Machine-learning estimates, not calculations

At the ML-hybrid DFT (HSE06) level, H_i-Re_Hf in ferroelectric orthorhombic HfO2 (remark: shallow levels aren't counted) shows a (4−/3−) level's depth below the conduction band minimum of 0.74 eV.